Estimates for ideal, clean interfaces

crystal & functional & W$_{sep}$ [J/m^2] \\
\hline
cubic Na$_{2}$S (111) on orthorhombic InS (010) & ML-predicted r²SCAN+rVV10 & 0.39 \\
orthorhombic YSi (010) on fcc Cu (110) & ML-predicted r²SCAN+rVV10 & 2.47 \\
hexagonal La (0001) on hexagonal ZrNi$_{3}$ (10-11) & ML-predicted r²SCAN+rVV10 & 3.67 \\
fcc Pb (100) on Chevrel-phase Mo$_{3}$Te$_{4}$ (10-11) & ML-predicted r²SCAN+rVV10 & 0.77 \\